# Learned estimates of DFT results

## interface between Bi and AlGaAs2(110)
ML-r²SCAN results
γ_int: 0.7 J/m²

## interface between ScAs and InAlAs2(110)
ML-r²SCAN results
γ_int: 0.8 J/m²

## interface between Ti2Pd3 and H-terminated diamond(100)
ML-r²SCAN results
γ_int: 1.7 J/m²

## interface between RhBi and 6H-SiC(000-1)
ML-r²SCAN results
γ_int: 0.7 J/m²

## CuAl on CdZnTe2(110)
ML-r²SCAN results
γ_int: 1.0 J/m²

## interface between YGa and InGaP2(110)
ML-r²SCAN results
γ_int: -0.7 J/m²

## Pt3Sn on CdSe(000-1)
ML-r²SCAN results
γ_int: 0.8 J/m²

## interface between TiNi3 and diamond(111)
ML-r²SCAN results
γ_int: 3.4 J/m²

## interface between Ir and AlGaSb2(001)
ML-r²SCAN results
γ_int: 0.1 J/m²

## interface between VNi3 and AlN(000-1)
ML-r²SCAN results
γ_int: 2.6 J/m²

## interface between Rh3Se8 and CdS(0001)
ML-r²SCAN results
γ_int: 0.6 J/m²

## interface between Au2Pb and Si(110), with interfacial As
ML-r²SCAN results
γ_int: 0.4 J/m²

## ScAs on Ge(110)
ML-r²SCAN results
γ_int: 0.8 J/m²

## interface between W and InGaAs2(001)
ML-r²SCAN results
γ_int: 1.8 J/m²

## Gd5Si3 on 6H-SiC(0001)
ML-r²SCAN results
γ_int: 1.6 J/m²

## interface between PdCoO2 and AlP(110)
ML-r²SCAN results
γ_int: -3.2 J/m²

## interface between RhSn and GaN(000-1)
ML-r²SCAN results
γ_int: 1.7 J/m²

## interface between NbPd3 and diamond(111)
ML-r²SCAN results
γ_int: 3.8 J/m²

## interface between RhSn and InAlAs2(001)
ML-r²SCAN results
γ_int: 0.9 J/m²

## interface between Eu and 6H-SiC(000-1)
ML-r²SCAN results
γ_int: 1.0 J/m²

## interface between YGe and AlN(000-1)
ML-r²SCAN results
γ_int: 1.8 J/m²

## interface between TaPd3 and Si(100), with interfacial Au
ML-r²SCAN results
γ_int: 0.2 J/m²

## NbO on ZnO(0001)
ML-r²SCAN results
γ_int: -3.2 J/m²

## interface between AuPb3 and CdTe(001)
ML-r²SCAN results
γ_int: 0.3 J/m²